Surrogate-model predictions

| Compound | Functional | Remark | Work of separation W_sep [J/m²] |
|---|---|---|---|
| Pm-3m TiIr3(100) on Pm-3m Pd3Sn(100) | ML-r2SCAN+rVV10 | - | 5.52 |
| tetragonal V3B2(100) with a β-Ta2N(11-2-1) overlayer | ML-r2SCAN+rVV10 | - | 5.43 |
| cubic Rb2Se(110) with a Cu3Au-type HfIr3(110) overlayer | ML-r2SCAN+rVV10 | this method failed a lab check: work of separation | 1.4 |
| rhombohedral CaCN2(01-12) with a cubic ScB12(100) overlayer | ML-r2SCAN+rVV10 | this method failed a lab check: work of separation | 1.14 |
| cubic Mg2Ge(111) with a B3 BeTe(111)B overlayer | ML-r2SCAN+rVV10 | - | 0.9 |
| Y(0001) on B-ended TaB2(0001) (aluminium diboride structure) | ML-r2SCAN+rVV10 | this method has passed no lab check, and failed one on pairs that react | 4.33 |
| cubic TmAu(100) with a tetragonal Nb4N5(001) overlayer | ML-r2SCAN+rVV10 | - | 3.23 |
| Nb(110)–C(001) (diamond type) interface | ML-r2SCAN+rVV10 | this method failed its lab check | 4.27 |
| tetragonal LaOCl(001) with a rutile-type RuO2(110) overlayer | ML-r2SCAN+rVV10 | this method failed a lab check: work of separation | 0.51 |
| D88 Ti5Si3(10-10) with an α-Ti3SiC2(0001) overlayer | ML-r2SCAN+rVV10 | - | 4.44 |
| cubic PbTe(100) with a hexagonal Ta3AlC2(0001) overlayer | ML-r2SCAN+rVV10 | this method failed a lab check: work of separation | 2.18 |
| rhombohedral La2GeI2(0001) with an α-W(111) overlayer | ML-r2SCAN+rVV10 | this method failed a lab check: work of separation | 0.78 |
| Na(110)–CrB-structured YSi(111) interface | ML-r2SCAN+rVV10 | this method has passed no lab check, and failed one on pairs that react | 0.83 |
| tetragonal Hf3Si2(110) with a cubic FeNi3(100) overlayer | ML-r2SCAN+rVV10 | - | 4.4 |
| cubic LaCd(100) with a cubic YH2(110) overlayer | ML-r2SCAN+rVV10 | - | 1.47 |
| double perovskite Ca3WO6(10-1) with a palmierite-type Ba3V2O8(01-12) overlayer | ML-r2SCAN+rVV10 | - | 1.29 |
| tetragonal ZnGeP2(100) with a hexagonal close-packed Os(0001) overlayer | ML-r2SCAN+rVV10 | this method failed a lab check: work of separation | 2.83 |
| t-ZrO2(101) with a hexagonal K3Sb(10-10) overlayer | ML-r2SCAN+rVV10 | - | 0.44 |
| orthorhombic AlGaN2(010) [wurtzite (10-10)] with a fcc Cu(111) overlayer | ML-r2SCAN+rVV10 | this method failed a lab check: work of separation | 2.01 |
| tetragonal Bi2O2Te(112) with a monoclinic Nb2O5(100) overlayer | ML-r2SCAN+rVV10 | - | 0.51 |
| spinel ZnCr2O4(110) with a hexagonal Nb3S4(10-10) overlayer | ML-r2SCAN+rVV10 | this method failed a lab check: work of separation | 1.84 |
| Pb(001)–cubic perovskite-structured KMgF3(110) interface | ML-r2SCAN+rVV10 | this method failed a lab check: a work of adhesion's change between two substrates | 0.31 |
| monoclinic BiO2(11-1) with a hexagonal Pd2Ge(10-10) overlayer | ML-r2SCAN+rVV10 | this method failed a lab check: work of separation | 1.83 |
| tetragonal Cr5B3(101) with an orthorhombic Nb2C(100) overlayer | ML-r2SCAN+rVV10 | - | 4.9 |